1. Al0.75Ga0.25As/Hg0.6875Mg0.3125S on InP(001): ML-HSE06+SOC (remark: this method failed a lab check) hole barrier from the first layer into the second 0.77 eV